# Machine-learning estimates for materials that may not exist (not simulated directly)

At the ML-r2SCAN meta-GGA level, Mg3P6O6N8 (P-3) shows a CB1–CB2 separation of 0.6 eV.

According to ML-r2SCAN+rVV10, SrCaZnAsP (Cmc2_1) has a CB1–CB2 separation of 1.0 eV.

According to ML-r2SCAN+rVV10, P2N7H12Br (Cc) has a CB1–CB2 separation of 0.8 eV.

According to ML-r2SCAN+rVV10, UB2O6 (C2/c) has a CB1–CB2 separation of 0.0 eV.

According to ML-r2SCAN+rVV10, PbGaFCl2 (P2_1/m) has a CB1–CB2 separation of 0.3 eV.

According to ML-r2SCAN+rVV10, Zr3Ga2TeSe7 (Pmc2_1) has a CB1–CB2 separation of 0.0 eV.

According to ML-r2SCAN+rVV10, CsKYb2Bi2 (P4mm) has a CB1–CB2 separation of 0.3 eV.

According to ML-r2SCAN meta-GGA, CsWSbO6 (Ima2) has a CB1–CB2 separation of 0.5 eV.

At the ML-r2SCAN meta-GGA level, Rb4U5O16Cl2 (P2_1/c) shows a CB1–CB2 separation of 0.0 eV.

According to ML-r2SCAN+rVV10, C16H22I2O4S (P1) has a CB1–CB2 separation of 0.2 eV.

According to ML-r2SCAN+rVV10, Cs4USe5 (I4) has a CB1–CB2 separation of 0.1 eV.

At the ML-r2SCAN meta-GGA level, LiLaO2 (P2_1/c) shows a CB1–CB2 separation of 0.1 eV.

At the ML-r2SCAN meta-GGA level, Cd2Bi2PdO7 (Imma) shows a CB1–CB2 separation of 0.4 eV.

At the ML-r2SCAN meta-GGA level, Ca7Nb3N9 (P2_1/m) shows a CB1–CB2 separation of 0.1 eV.

At the ML-r2SCAN meta-GGA level, Sb2O(SeO4)(MoO3) (P-1) shows a CB1–CB2 separation of 0.1 eV.

At the ML-r2SCAN meta-GGA level, C8H6Cd2I4N4 (P2_1/c) shows a CB1–CB2 separation of 0.0 eV.